These calculated values have been blurred a little, so none is exact

approximate DFT-HSE06 gives the vacancy-Si pair (V_P–Si_In) in zinc-blende InP in F-43m a (1+/0) CTL below the CBM of 0.75 eV.